Estimates for ideal, clean interfaces

Compound; Theory; Remark; Interfacial work of separation [J m⁻²]
Zn(0001) on TiAl-ended Ti3AlN(001) (antiperovskite structure); ML-predicted r2SCAN+rVV10; this method has passed no lab check, and failed one on pairs that react; 2.1
orthorhombic Ru5Si3(100) deposited on cubic HgF2(100); ML-predicted r2SCAN+rVV10; this method failed a lab check: work of separation; 2.71
tetragonal TiSb2(101) deposited on MoSi2-type OsAl2(001); ML-predicted r2SCAN+rVV10; this method failed a lab check: work of separation; 1.86
rhombohedral NiCl2(0001) deposited on SiO2(001) (P41212); ML-predicted r2SCAN+rVV10; -; 0.3